These calculated values have been blurred a little, so none is exact

| crystal | system | theory | remark | binding energy for C_O(+5) + W_Hf(+2) → C_O–W_Hf(+7) [eV] |
|---|---|---|---|---|
| baddeleyite-type HfO2 | C_O-W_Hf pair | approximate HSE06 | the host may rearrange around C_O–W_Hf(+7); C_O–W_Hf(+7) may not be converged; C_O–W_Hf can rearrange into a lower defect | -1.43 |